Machine-learning estimates for materials that may not exist (not calculations):

With ML-DFT-HSE06, we obtain for rhombohedral Sb$_2$SeSc (R$\bar{3}$m) an estimated band gap of 0.00 eV.